Learned estimates of DFT results for known or invented materials (not calculations)

interface between ruthenium(0001) and olivine-type magnesium orthosilicate (100) by ML-r²SCAN+rVV10 with HSE06 band edges -> electron barrier 3.43 eV
interface between gold(111) and TiO2-ended cubic perovskite-type strontium titanate (001) by ML-r²SCAN+rVV10 with HSE06 band edges -> electron barrier 0.87 eV
interface between tantalum(110) and X1 oxyorthosilicate-type lanthanum oxyorthosilicate (100) by ML-r²SCAN+rVV10 with HSE06 band edges -> electron barrier 1.82 eV
interface between lanthanum(111) and berlinite-type aluminum phosphate (10−12) by ML-r²SCAN+rVV10 with HSE06 band edges -> electron barrier 2.08 eV
interface between potassium(110) and Zr-ended orthorhombic perovskite-type calcium zirconate (010) by ML-r²SCAN+rVV10 with HSE06 band edges -> electron barrier 0.71 eV
W(110) on In2O3(01−12) (corundum structure) by ML-r²SCAN+rVV10 with HSE06 band edges -> electron barrier -0.62 eV
V(110) on Ga2O3(11−20) (corundum structure) by ML-r²SCAN+rVV10 with HSE06 band edges -> electron barrier 0.20 eV
TiN(001) on ScN(001) (rock salt structure) by ML-r²SCAN+rVV10 with HSE06 band edges -> electron barrier -0.39 eV
interface between aluminum(001) and valentinite-type antimony trioxide (100) by ML-r²SCAN+rVV10 with HSE06 band edges -> electron barrier 1.07 eV
Pt3Sn(111) on NaCl(110) (rock salt structure) by ML-r²SCAN+rVV10 with HSE06 band edges -> electron barrier 3.39 eV
interface between yttrium(0001) and rock salt-type potassium chloride (001) by ML-r²SCAN+rVV10 with HSE06 band edges -> electron barrier 1.15 eV
interface between rhodium(111) and scheelite-type barium tungstate (001) by ML-r²SCAN+rVV10 with HSE06 band edges -> electron barrier 2.36 eV